- NaTi7C6Sb2 (P41212): ML-r²SCAN elastic constant C33 188 GPa
- Ta4Ir3 (P6/mmm): ML-r²SCAN elastic constant C33 523 GPa
- CuHg3Te4 (I-42m): ML-r²SCAN+rVV10 and r²SCAN elastic constant C33 56 GPa
- Sc2C3N6 (R-3c): ML-r²SCAN elastic constant C33 226 GPa
- Ba2SrAl6O12 (I4/mmm): ML-r²SCAN elastic constant C33 175 GPa
- Pd6PtAg (P4/mmm): ML-r²SCAN elastic constant C33 223 GPa
- CoIr4 (I4/m): ML-r²SCAN elastic constant C33 523 GPa
- CrZr3Se6 (R-3): ML-r²SCAN elastic constant C33 81 GPa
- La4YZn4Co8Ni3 (P2/m): ML-r²SCAN elastic constant C33 147 GPa
- Se3IrGa2Al3 (P4mm): ML-r²SCAN elastic constant C33 96 GPa
- RhNb3S6 (P6322): ML-r²SCAN elastic constant C33 179 GPa
- Ca2Pd6BiSn (R-3m): ML-r²SCAN elastic constant C33 121 GPa
- Gd2Ga5Co2Ge5 (C2/m): ML-r²SCAN elastic constant C33 171 GPa
- La5RhAg4 (P4/mmm): ML-r²SCAN elastic constant C33 77 GPa
- Al2In4Pd (C2/m): ML-r²SCAN elastic constant C33 90 GPa
- MoCr4C5 (Immm): ML-r²SCAN elastic constant C33 547 GPa
- FeZr5Zn2 (I4/mmm): ML-r²SCAN elastic constant C33 132 GPa
- Ti5Cu2Ga5 (C2/m): ML-r²SCAN elastic constant C33 219 GPa
- Ca2Nb3WO12 (Cm): ML-r²SCAN+U elastic constant C33 192 GPa
- Mg2Ir5GaB2 (P4/mbm): ML-r²SCAN elastic constant C33 451 GPa
- LiInS2 (P3m1): ML-r²SCAN elastic constant C33 76 GPa
- InCr(BO3)2 (R-3): ML-r²SCAN+U elastic constant C33 235 GPa
- Tb2IrGa2 (P4/mbm): ML-r²SCAN elastic constant C33 144 GPa
- Mg4Ga12Ag8Pd15 (R3): ML-r²SCAN elastic constant C33 173 GPa